Machine-learning estimates, not calculations

Q: What does ML-predicted HSE give for the S_{O}–Hf_{Al} complex in sapphire (Al2O3)?
A: The binding energy (positive if they attract) (Hf_Al(+1) + S_O(+4) → Hf_Al–S_O(+5)) is -1.2 eV.

Task: estimate the ML-estimated HSE result for Cd on La's site next to Sr on La's site in hexagonal La2O3 (space group P-3m1).
Answer: binding energy (positive if they attract) (Cd_La(-1) + Sr_La(-1) → Cd_La–Sr_La(-2)) 0.03 eV

Task: estimate the ML-predicted HSE result for the S_{O}–P_{Si} complex in α-quartz SiO2 (remark: shallow levels aren't counted).
Answer: transition level above valence band (+2/+1) 0.02 eV

Task: estimate the surrogate HSE result for the Si_{C}–K_{Si} complex in 4H-SiC (remark: shallow levels aren't counted).
Answer: transition level above valence band (0/-1) 1.47 eV

Task: estimate the ML-r²SCAN result for the silicon–vacancy pair moving on the arsenic sublattice in zinc-blende GaAs (space group F-43m) (2+ charge state).
Answer: migration barrier 2.26 eV

Task: estimate the ML-HSE result for the H_{i}–Zr_{Ga} complex in wurtzite GaN.
Answer: binding energy (positive if they attract) (Fermi level at the valence band's top) -0.24 eV

Q: What does ML-HSE give for the Li_{i}–Sn_{Zn} complex in zinc-blende ZnSe (remark: shallow levels aren't counted)?
A: The transition level above valence band (+1/0) is 2.4 eV.

Task: estimate the ML-HSE result for Sb on Ga's site next to interstitial O in beta-Ga2O3 (space group C2/m).
Answer: binding energy (positive if they attract) (Sb_Ga(0) + O_i(-2) → Sb_Ga–O_i(-2)) 0.8 eV

Q: What does surrogate HSE give for Mg on Si's site next to a vacancy of O in HfSiO4 (space group I41/amd)?
A: The binding energy (positive if they attract) (Mg_Si(0) + v_O(+2) → Mg_Si–v_O(+2)) is 1.96 eV.

Task: estimate the ML-estimated r²SCAN result for vanadium migration by the interstitial mechanism in GeO2 (space group P42/mnm) (rutile, charge +3).
Answer: migration barrier 1.21 eV

Q: What does estimated HSE give for interstitial F next to interstitial Mn in HfZrO4 (space group Pc) (an ordered alloy) (remark: shallow levels aren't counted)?
A: The transition level above valence band (-2/-3) is 5.51 eV.

Q: What does estimated HSE give for the Nb_{Hf}–F_{O} complex in monoclinic HfO2 (space group P21/c)?
A: The binding energy (positive if they attract) (between neutral defects) is 1.45 eV.

Task: estimate the ML-predicted HSE result for the Sn_{Si}–B_{Zr} complex in zircon (ZrSiO4) (remark: shallow levels aren't counted).
Answer: transition level above valence band (+2/+1) 0.13 eV

Q: What does estimated HSE give for C on S's site next to interstitial O in 2H-MoS2 (space group P63/mmc)?
A: The binding energy (positive if they attract) (Fermi level at the valence band's top) is 1 eV.

Q: What does estimated HSE give for the V_{Sn}–C_{O} complex in cassiterite (SnO2) (remark: shallow levels aren't counted)?
A: The transition level above valence band (0/-1) is 2.71 eV.

Task: estimate the ML-predicted r²SCAN result for the nitrogen–vacancy pair moving on the phosphorus sublattice in zinc-blende GaP (space group F-43m) (1+ charge state).
Answer: migration barrier 2.76 eV

Task: estimate the surrogate HSE result for the Si_{O}–Mg_{Zn} complex in B4 ZnO.
Answer: binding energy (positive if they attract) (Mg_Zn(0) + Si_O(+4) → Mg_Zn–Si_O(+4)) 0.19 eV

Task: estimate the ML-estimated HSE result for O on Si's site next to interstitial N in diamond cubic Si (space group Fd-3m).
Answer: binding energy (positive if they attract) (Fermi level at the conduction band's bottom) 2.05 eV

Task: estimate the estimated r²SCAN result for diffusion of interstitial nitrogen in rock-salt MgO (space group Fm-3m) (3- charge state).
Answer: migration barrier 2.1 eV

Q: What does estimated r²SCAN give for diffusion of interstitial vanadium in zinc-blende AlAs (space group F-43m) (2+ charge state)?
A: The migration barrier is 1.66 eV.

Q: What does estimated HSE give for the Ni_{i}–Y_{In} complex in zinc-blende InP (space group F-43m)?
A: The binding energy (positive if they attract) (Y_In(0) + Ni_i(+2) → Y_In–Ni_i(+2)) is 0.13 eV.

Q: What does ML-estimated HSE give for a vacancy of Ga next to interstitial F in zinc-blende GaSb (space group F-43m) (remark: shallow levels aren't counted)?
A: The transition level above valence band (0/-2) is 0.32 eV.

Q: What does ML-HSE give for Al on Zr's site next to interstitial Fe in monoclinic ZrO2 (space group P21/c) (remark: shallow levels aren't counted)?
A: The transition level below conduction band (-1/-2) is 0.01 eV.

Q: What does ML-predicted HSE give for Ca on Ti's site next to Mg on Ti's site in tetragonal SrTiO3 (space group I4/mcm) (remark: shallow levels aren't counted)?
A: The transition level above valence band (+1/0) is 0.45 eV.